Calculated results with some random noise added

approximate HSE06 predicts that K_int [+1] in AlAs (zinc-blende) has a migration barrier (in all three dimensions) of 0.94 eV. approximate r2SCAN predicts that the interstitial Cr atom [+1] in rock-salt MgO (unpaired electrons: 5) has a migration barrier (in all three dimensions) of 0.24 eV. approximate r2SCAN gives interstitial W diffusion in Ga2O3 (space group C2/m) (β-phase, charge +6) (remark: r2SCAN's barrier changed by +0.30 eV from the smaller supercell to the larger, so it may not be converged in the cell's size; The r2SCAN search in 90 sites also met a path whose top is at only about 1.7 eV) an energy barrier for diffusion (excluding formation) (along [0 1 0]) of 2.11 eV. approximate r2SCAN gives B atom at an interstitial site in rock-salt ZrN a kinetic barrier to long-range diffusion (in all three dimensions) of 2.93 eV. approximate r2SCAN gives La(i) carrying total charge +3 in fluorite CaF2 a migration barrier (in all three dimensions) of 2.86 eV. approximate HSE06 gives F_i(-1) in SnO (tetragonal) an activation energy for migration (within the (0 0 1) plane) of 0.46 eV. approximate HSE06 predicts that migration of interstitial Mo in GeO2 (space group P42/mnm) (rutile, charge +5, unpaired electrons: 1) (remark: r2SCAN's barrier changed by +0.49 eV from the smaller supercell to the larger, so it may not be converged in the cell's size) has a migration barrier (along [0 1 0]) of 2.98 eV. approximate r2SCAN predicts that F migration by the vacancy mechanism in LaAlO3 (space group R-3c) (rhombohedral, on O's site, paired with a vacancy of O, charge +1) (remark: At the highest saddle the closed shell isn't the lowest electronic state) has a diffusion barrier (in all three dimensions) of 2.39 eV. approximate r2SCAN gives interstitially diffusing Na [+1] in HfO2 (space group Pca21) (polar orthorhombic) (remark: 2 of the search's elastic bands or relaxations gave no result, which could hide a lower path) a migration energy (along [0 0 1]) of 1.79 eV. approximate HSE06 gives Li_Zn bound to a nearest-neighbour Zn vacancy in charge state -3 in ZnSe (zinc-blende) (remark: The guest and the vacancy have formal charges of one sign, so they may repel, and be kept together only by the definition) an activation energy for migration (in all three dimensions) of 0.74 eV. approximate r2SCAN predicts that migration of interstitial zinc in MoS2 (space group P63/mmc) (bulk 2H, charge 0) has a migration energy (within the (0 0 1) plane) of 0.86 eV. approximate HSE06 predicts that P in interstitial configuration [-1] in SiGe, ordered as zinc blende (the real alloy is random) has an energy barrier for diffusion (excluding formation) (in all three dimensions) of 0.81 eV.